Task: estimate the ML-r2SCAN+rVV10 result for amorphous barium indium oxynitride (Ba0.52In0.48O1.046N0.129) (remark: a learned potential made the glass).
Answer: mass density 5.91 g/cm³

Task: estimate the ML-r2SCAN+rVV10 result for Mg15Te6Se4S5 [P1, no. 1].
Answer: αV/3 at 300 K 5.4 ×10⁻⁶ K⁻¹

Task: estimate the ML-r2SCAN+rVV10 result for amorphous Y0.5Si0.35Al0.15O1.68 (remark: a learned potential made the glass).
Answer: mass density 4.03 g/cm³

Task: estimate the ML-r2SCAN with hybrid band edges result for a 4H-SiC channel with an a-Hf0.7Ga0.3O1.35N0.34 dielectric (remark: a learned potential made the glass; this method failed a lab check).
Answer: electron tunneling barrier 0.32 eV

Q: What does ML-DFT (r2SCAN) give for Y3ScS6 [Pnnm, no. 58] (remark: without LO-TO splitting)?
A: The highest optical phonon frequency at Γ is 392 cm^-1.

Q: What does ML-r2SCAN+rVV10 give for Sr2ZnPN [R3m, no. 160]?
A: The incompressibility is 64 GPa.

Task: estimate the ML-r2SCAN+rVV10 result for a Bi (0001) coating on W5Si3 (101) (W5Si3 structure) (remark: this method failed a lab check).
Answer: ideal work of separation (W_sep) 1.45 J m-2

Task: estimate the ML-r2SCAN+rVV10 result for amorphous Hf0.48Ta0.27Ge0.25O2.13 (remark: a learned potential made the glass).
Answer: energy of formation ΔEf -3.02 eV per atom